Machine-learning estimates, not calculations

With surrogate HSE, we obtain for a nearest-neighbor Ga(C)–C(Si) pair in 4H-SiC a binding energy (positive if they attract) (C_Si(0) + Ga_C(0) → C_Si–Ga_C(0)) of 1.89 eV.